Estimates, from a fitted model

# ML-estimated index n; ML-estimated static dielectric constant ε_s; ML-estimated band gap [eV]
Fe2NdO6Y 2.34 26 2.0
Al2Ba3H12O12 1.63 9 5.7
Cl6H8O2Se 1.65 5.5 3.9
H2Se 1.84 4.7 4.2
Ag0.68Li0.32NbO3 2.37 42 2.9
FeLuS4Zn 2.54 12 1.5
Br12C3Cs2I6Zr 2.09 6.4 2.4
Cd0.0789Zn0.9071Te0.755Sb0.259 3.01 12 1.6